Estimated by a model fitted to DFT

{"compound": "diamond", "system": "complex of a single Ni interstitial and Mg at a site normally held by C at nearest-neighbour separation", "method": "ML-estimated HSE06", "remark": "shallow levels aren't counted", "+1/0 level below the conduction band minimum [eV]": 3.73}
{"compound": "θ-Al2O3", "space_group": "C2/m", "system": "Hf on Al's site next to Sn on Al's site", "method": "ML-HSE06", "remark": "shallow levels aren't counted", "transition level below conduction band (-1/-2) [eV]": 0.52}